Formula  Symmetry  Method  Real part of the dielectric constant at a wavelength of 633 nm
Ti3ScC4  No. 65  ML-DFT (r2SCAN)  2.7
Ag2Cu7  No. 139  ML-DFT (r2SCAN)  -10.9
CaMgMnAsPd  No. 35  ML-DFT (r2SCAN)  6.0
Ni3Al  C2/m  ML-DFT (r2SCAN)  -10.9
Hf3Nb3Ge2Mo6Ru6W3  No. 156  ML-DFT (r2SCAN)  9.0
La2Cr3Fe4B9  C2/m  ML-DFT (r2SCAN)  4.0
Mo5Ta4Zr  No. 123  ML-DFT (r2SCAN)  -3.6
BiLa3NP  No. 11  ML-r²SCAN+rVV10  12.0